Estimated by a model fitted to DFT

{"compound": "Pnma P2O5(100) on P3121 Se(10-10)", "method": "surrogate r2SCAN+rVV10", "work of separation [J/m²]": 0.1}
{"compound": "film of orthorhombic CuTe(001) on cubic Ge(110)", "method": "surrogate r2SCAN+rVV10", "remark": "this method failed a lab check: work of separation", "work of separation [J/m²]": 0.4}
{"compound": "Pm-3m NbIr3(111) on R-3m Sb2Te3(0001)", "method": "surrogate r2SCAN+rVV10", "remark": "this method failed a lab check: work of separation", "work of separation [J/m²]": 1.8}
{"compound": "film of cubic FeNi3(110) on C15 ScNi2(100)", "method": "surrogate r2SCAN+rVV10", "work of separation [J/m²]": 4.4}